Estimates, from a fitted model

Columns: ML-estimated enthalpy of formation [eV per atom]; ML-estimated thermal conductivity [W/(m K)]; ML-estimated Debye temperature [kelvin]
vanadium tungsten oxide V2WO8: -2.22 3.61 405
CoIr4 intermetallic: 0.02 69 390
Ge2S7Sr3 [P2_1/c, #14]: -1.50 1.29 265
ytterbium iodide YbI2: -1.75 0.99 120
copper silver cobalt sulfide Cu0.828Ag0.092Co2.07S4: -0.50 5.1 354
lithium mercury iodide Li2HgI4: -0.96 0.62 107
cesium telluride Cs8Te44: -0.31 0.63 122
EuPt intermetallic: -1.02 14.3 173
La0.08Zr0.92Fe2 intermetallic: -0.23 12.6 409
Zr0.85Er0.15Ta0.964: -0.05 12.1 187
Na7NbS6: -1.30 1.18 287
I3N: 0.35 1.11 102
CaFInO4Si [C2/c, #15]: -3.01 3.76 489
I17Nb6STl3: -0.67 0.76 125
iron iodide FeI3: -0.30 1.11 120
C2Cl3HgO: -0.49 0.83 128
AsH3NiO5: -1.26 3.17 446
barium palladium fluoride BaPdF6: -2.55 1.43 261
CsMgPd2F7: -2.46 1.80 283
Y5Rh24 intermetallic: -0.29 28.9 355
Al5KMgS12Zn3: -1.36 1.81 330
Al2P4O13 [P-1]: -2.80 5.4 598
CeNi4 intermetallic: -0.34 18.1 322
Cd0.77Pb0.23I2: -0.66 0.416 115
aluminum telluride Al3Te4: -0.66 1.80 197
Fe2Ru intermetallic: 0.05 41.0 477
Mg2Ni3Si: -0.45 41.6 477
O3Sr5: -2.19 2.22 232
AsPt: -0.43 19.8 196
potassium rhenium selenide KReSe4: -0.55 1.34 139
Li7Ga2 intermetallic: -0.19 31.9 320
potassium copper bismuth oxide K11Cu6BiO18: -1.27 1.97 270